At the ML-HSE06+SOC level, In0.9375Al0.0625As/Al0.125Ga0.875As0.375Sb0.625 on InP(001) (remark: this method failed a lab check) shows a barrier height for holes going from the first layer to the second layer of -0.37 eV.

At the ML-HSE06 level, SrLa2O4 (R3m) shows an estimated electronic band gap of 4.75 eV.